Estimated by a model fitted to DFT

Ru(10$\bar{1}$0) covered by TiGa$_{3}$(101) by ML-estimated r2SCAN+rVV10 → work of separation 4.39 J m⁻²
Rb$_{2}$S(110) covered by MoN(10$\bar{1}$0) by ML-estimated r2SCAN+rVV10 (remark: this method failed a lab check: work of separation) → work of separation 0.85 J m⁻²
GaSb(110) covered by RuAl(100) by ML-estimated r2SCAN+rVV10 (remark: this method failed a lab check: work of separation) → work of separation 3.7 J m⁻²
Hf(0001)/BaF$_{2}$(111) (fluorite structure) interface by ML-estimated r2SCAN+rVV10 (remark: this method failed a lab check: a work of adhesion's change between two substrates) → work of separation 0.84 J m⁻²